Surrogate-model predictions

[ML-estimated r²SCAN+rVV10] V2C(110) [Pbcn] on a LaOF(100) [P4/nmm] substrate (remark: this method failed a lab check: work of separation): work of separation = 2 J/m2
[ML-estimated r²SCAN+rVV10] Nb5Si3(110) [I4/mcm] on a Pt2B(0001) [P63/mmc] substrate: work of separation = 4.5 J/m2
[ML-estimated r²SCAN+rVV10] Mo2N(101) [I41/amd] on a FeNi(101) [P4/mmm] substrate: work of separation = 4.6 J/m2
[ML-estimated r²SCAN+rVV10] ScAlCO(01-12) [R-3m] on a Ca2GeO4(100) [Pnma] substrate: work of separation = 1.1 J/m2
[ML-estimated r²SCAN+rVV10] Cmcm VB(010) on Cmcm ScGe2(010): work of separation = 4.1 J/m2
[ML-estimated r²SCAN+rVV10] Ta(110) [Im-3m] on a Ti5Se4(100) [I4/m] substrate: work of separation = 1.9 J/m2
[ML-estimated r²SCAN+rVV10] TiN(001) covered by TiAl(101) (remark: this method has passed no lab check, and failed one on pairs that react): work of separation = 2 J/m2
[ML-estimated r²SCAN+rVV10] Hf-terminated HfB2(0001) covered by Pb(001) (remark: this method has passed no lab check, and failed one on pairs that react): work of separation = 2.5 J/m2
[ML-estimated r²SCAN+rVV10] Ti5Si3(10-10) [P63/mcm] on a ScNbO4(110) [P2/c] substrate (remark: this method failed a lab check: work of separation): work of separation = 3 J/m2
[ML-estimated r²SCAN+rVV10] YMg(111) [Pm-3m] on an YSi2(103) [I41/amd] substrate: work of separation = 2.5 J/m2
[ML-estimated r²SCAN+rVV10] Co(10-11) [P63/mmc] on a ZrTe(11-20) [P-6m2] substrate: work of separation = 2.5 J/m2
[ML-estimated r²SCAN+rVV10] Ti2InN(0001) [P63/mmc] on a Li3Sb(111) [Fm-3m] substrate (remark: this method failed a lab check: work of separation): work of separation = 1.6 J/m2
[ML-estimated r²SCAN+rVV10] CdAs2(100) [I4122] on a FeP2(010) [Pnnm] substrate: work of separation = 1 J/m2
[ML-estimated r²SCAN+rVV10] SiO2(100) [I-42d] on a BaSnF6(10-10) [R-3] substrate: work of separation = 1.5 J/m2
[ML-estimated r²SCAN+rVV10] Pnma Co2Si(001) on Pca21 HfO2(210) (remark: this method failed a lab check: work of separation): work of separation = 1.5 J/m2
[ML-estimated r²SCAN+rVV10] Cu2GeTe3(010) [Imm2] on a Fe(100) [Im-3m] substrate: work of separation = 1.9 J/m2